Estimates only: a machine-learned model predicted what each named method would give, and no value below is a calculation or measurement. Some random noise has been added.

As for the Nb (bcc)/Si(110) interface with the W interstitial (remark: an idealized interface), the interface segregation energy (referenced to the dopant inside the semiconductor, negative if the best interface site attracts it) with ML-r2SCAN comes out at about -2.7 eV.
This section concerns an extra Al atom between lattice sites at the boundary between Si(001) and a film of Pt (fcc) (remark: an idealized interface), whose energy of segregation (dopant at the optimal interface site minus dopant in the semiconductor) in ML-r2SCAN is about -4.22 eV.
For the relaxed separation work (lower of the values for leaving the impurity on the film or on the substrate) for a film of Pd(111) on baddeleyite-type ZrO2(111) with 4.0 atoms/nm² of O at the interface (remark: not checked against measurements), the ML-r2SCAN value is 0.72 J/m².
In the case of interstitial Mo added to a vacancy decorated with one Bi on adjacent substitutional sites in Ge (Fd-3m), the interstitial binding energy (relative to the existing neutral cluster and a distant neutral interstitial, positive if bound) from ML-HSE06 is 2.4 eV.
For the relaxed work of separation of an overlayer of TiAl(101) on β-YF3-type YF3(010) with S at a coverage of 0.19 ML at the buried interface (remark: not checked against measurements), ML-r2SCAN yields 0.2 J/m².
The ML-r2SCAN number for the solute segregation energy (energy with the dopant at its preferred interface site less that with it in the semiconductor) of a single Sn atom replacing Si at the interface that Si(001) forms with Y2Au (remark: an idealized interface) is -0.4 eV.
With exchange and correlation described by ML-r2SCAN, the relaxed interfacial work of separation for In(101) on Al-ended Ti2AlN(0001) (211 MAX structure) with 1 ML of Mg trapped beneath the film (remark: not checked against measurements) is 1.2 J/m².
The ML-r2SCAN+rVV10 impurity-modified work of separation for the Sb(0001)/ilmenite-type MgTiO3(10-14) junction incorporating 0.80 ML of B (remark: this method failed a lab check: a work of adhesion's change between two substrates) is 0.37 J/m².
We report the ML-HSE06 pairwise binding energy for rhombohedral LaAlO3 containing N occupying one O site and interstitial Zn as nearest neighbours (remark: all defects neutral) as 4.3 eV.
Question: For Sb(0001) on S-ended Ti2SC(0001) (211 MAX structure) with 0.43 ML of B where the two meet (remark: this method has passed no lab check, and failed one on pairs that react), what is the film-substrate work of separation (including relaxation, with the impurity remaining on the surface where it is more stable) in ML-r2SCAN+rVV10? Answer: 0.50 J/m².
Going by ML-r2SCAN, the interfacial segregation energy for one Ag atom in an interstitial position at the boundary between Si(111) and a film of NbPt2 (remark: an idealized interface) should be -2.4 eV.
